Crystal & Method & Remark & Predicted Tauc band gap [eV] \\
\hline
non-crystalline Ag$_{0.06}$Ge$_{0.09}$Te$_{0.19}$Se$_{0.66}$ & ML-r²SCAN with HSE06's shift & a learned potential made the glass; this method failed a lab check & 0.92 \\